ML-r2SCAN meta-GGA predicts that CuY3La3LiO12 [R3, No. 146] has an ion-clamped dielectric constant (r²SCAN) of 5.7. ML-r2SCAN+rVV10 with HSE06 band edges gives a Pm-3m CoGa(110) contact to Pm-3m SrTiO3(110), lattice match 2 (remark: this method failed a lab check) an electron barrier height of 0.2 eV.